Machine-learning estimates, not calculations

formula & case & method & result \\
\hline
Hf0.5Zr0.5O2 in hafnia's polar orthorhombic form, with Hf and Zr in alternate (001) planes & Fe in interstitial configuration in charge state +1 & estimated r2SCAN & migration barrier 1.95 eV \\
bixbyite Y2O3 & -3 state of the Mn_Y–V_Y complex & ML-estimated r2SCAN & long-range migration barrier 2.27 eV \\
silicon & substitutional Cu on the Si sublattice diffusing with a Si vacancy in the 0 charge state & estimated HSE06 & kinetic barrier to long-range diffusion 1.17 eV \\
germanium & substitutional Hf on the Ge sublattice diffusing with a Ge vacancy, q = -1 & ML-estimated r2SCAN & activation energy for migration 1.52 eV \\